Estimates, from a fitted model

# ML-estimated band gap [electron volts]; ML-estimated static relative permittivity
KV2Cu5ClO10, 1.63, 8.9
RbEr2PS7, 2.90, 10.9
Te0.89Se0.11, 0.49, 39.4
SrCaSiSe4 (#11), 3.06, 11.2
Al0.16Ga1.84S3, 3.16, 9.5
MgZn4SeS4, 3.50, 8.3
Ag2Yb2GeSe6, 1.30, 15.0
Zn0.9667Cd0.0403Sb0.049Te0.945, 2.05, 10.6
Lu2ZnMnO6, 2.17, 18.2
Li6P2H2O9, 7.59, 5.9
Pr0.4Yb0.6InO3, 3.39, 19.2
KLi3Dy6GeO13, 5.24, 15.3
BiGe0.4Si0.6SbO6, 3.52, 23.1
Rb6Zn3CuS7, 2.80, 7.8
CaV5HO14, 2.17, 13.6
Fm-3m Ba0.8Cd0.2F2, 8.12, 9.2
Na2PdS2, 1.45, 11.4
Na2Cd3Se4, 2.13, 11.9
Er0.97Nd0.03V2BiO8, 2.65, 22.8
O7PdSn3, 2.18, 12.2
Mg0.15Mn0.85SiN2, 3.74, 11.3
Pb0.8Pt0.2I2, 1.66, 12.6
Tl7GeSe5Cl, 1.25, 28.8
ZnSi0.6Ge0.4As2, 1.52, 13.1
NaNb2SbS10, 1.64, 12.2
NaAs, 1.11, 14.6
Al0.99Si0.01As0.01P0.99, 2.44, 9.9
Pbam SiGe2, 0.95, 14.2
GdCd4Ga3O10, 3.10, 12.8
K2SrV2CoO8, 1.97, 9.8
K2Pr2Ti3O10, 3.35, 65
SrCuS2O6, 3.05, 6.7